Machine-learning estimates, not calculations

When Be on Hf's site next to F on O's site in hafnon (HfSiO4) is calculated with ML-estimated HSE06, the complex binding energy for total charge -3 is -0.25 eV.
We ran ML-HSE06 on interstitial F next to a Li_i interstitial in β-Ga2O3 (remark: shallow levels aren't counted) and found that its ε(+1/0) referenced to the valence band edge is 0.85 eV.
When substitutional Fe on the Ce site adjacent to a single Ce vacancy in cubic CeO2 is calculated with ML-predicted HSE06 (remark: shallow levels aren't counted), the ε(0/-1) referenced to the valence band edge is 1.29 eV.
When the Cl interstitial with charge +3 in Y3Al5O12 (Ia-3d) (garnet) is calculated with ML-predicted HSE06, the rate-limiting migration barrier is 1.62 eV.
When a Ge_Hf substitution next to a Zr atom at an interstitial site in HfZrO4 (Pc) (an ordered alloy) is calculated with surrogate HSE06, the binding energy (Fermi level at mid-gap) is 1.04 eV.
When a nickel interstitial beside zirconium at an aluminum site in θ-Al2O3 is calculated with surrogate HSE06, the complex binding energy, Zr_Al(+1) + Ni_i(0) → Zr_Al–Ni_i(+1) is 0.46 eV.
We ran estimated HSE06 on a complex of Be on the Sn site and interstitial Li in alpha-SnO (P4/nmm) (remark: shallow levels aren't counted) and found that its +1/-1 ionization level above the VBM is 0.28 eV.
When the Br interstitial carrying total charge +1 in AlAs (zinc-blende) is calculated with surrogate r2SCAN, the hopping barrier for long-range diffusion is 1.32 eV.
We ran estimated HSE06 on Ba on Al's site next to Ga on Al's site in wurtzite AlN (remark: shallow levels aren't counted) and found that its +2/+1 thermodynamic level below the CBM is 5.4 eV.
We ran estimated HSE06 on the Cl_Sb-Li_i complex in zinc-blende GaSb and found that its binding energy for E_F pinned at the valence band's top is -0.33 eV.
We ran ML-HSE06 on interstitial Be next to interstitial Be in wurtzite GaN and found that its binding energy in the neutral charge state is -0.05 eV.
When Ca on La's site next to Sc on La's site in rhombohedral LaAlO3 is calculated with ML-predicted HSE06, the reaction energy gain for Ca_La(0) + Sc_La(0) → Ca_La–Sc_La(0) is 0.18 eV.
When substitutional As on the Si site paired with Y at a site normally held by C at nearest-neighbour distance in 4H-SiC (P63mc) is calculated with ML-HSE06 (remark: shallow levels aren't counted), the E(+3/+2) − E_VBM is 0.21 eV.
When interstitial Si atoms in the 0 charge state in monoclinic ZrO2 is calculated with estimated r2SCAN, the migration barrier is 2.09 eV.
When Li on Ti's site next to Si on Ti's site in anatase TiO2 is calculated with ML-HSE06 (remark: shallow levels aren't counted), the -1/-3 level, VBM-referenced is 1.62 eV.
When substitutional Ge on the Sn site as a nearest neighbour of Na occupying one Sn site in rutile SnO2 is calculated with ML-estimated HSE06 (remark: shallow levels aren't counted), the -2/-3 thermodynamic level (from VBM) is 1.91 eV.
When the first-neighbour pair formed by an extra Si atom between lattice sites and interstitial Na in diamond cubic Si (Fd-3m) is calculated with estimated HSE06, the binding energy with the Fermi level at the valence band's top is -0.43 eV.
We ran surrogate HSE06 on the O_As-Y_Ga complex in zinc-blende GaAs (F-43m) and found that its binding energy of the neutral pair is 1.06 eV.
When Y at a Zn site beside Ba in place of one Ga atom in InGaZnO4 (P2/m) (an ordered alloy) is calculated with ML-HSE06 (remark: shallow levels aren't counted), the transition level above valence band (+1/0) is 0.86 eV.
When the V_C-Li_i pair in diamond is calculated with ML-estimated HSE06 (remark: shallow levels aren't counted), the transition level above valence band (-1/-2) is 4.87 eV.
We ran ML-predicted HSE06 on a vacant Mg site in the first coordination shell of the Zr_Mg substitutional defect in MgO (Fm-3m) (remark: shallow levels aren't counted) and found that its energy of the -1/-2 transition below the conduction band bottom is 0.16 eV.
When Ga on Si's site next to interstitial Fe in SiGe, ordered as zinc blende (the real alloy is random) is calculated with ML-predicted HSE06, the binding energy (positive if they attract) (between neutral defects) is 0.92 eV.
When P substituting for Si next to an interstitial Na atom in α-quartz SiO2 (P3221) is calculated with estimated HSE06 (remark: shallow levels aren't counted), the depth of the 0/-2 level below the CBM is 0.28 eV.
When sulfur at an oxygen site paired with an iron interstitial in monoclinic HfO2 is calculated with ML-estimated HSE06 (remark: shallow levels aren't counted), the +8/+7 thermodynamic level below the CBM is 5.42 eV.